Machine-learning estimates, not calculations

ML-estimated r2SCAN+rVV10 predicts that R-3c Ga2O3(10-11) on Cmcm TlI(010) has a work of interfacial separation of 0.5 J/m². ML-estimated r2SCAN+rVV10 gives Pt2Si(101) on a Sr4As2O(110) substrate (remark: this method failed a lab check: work of separation) a work of interfacial separation of 1.26 J/m².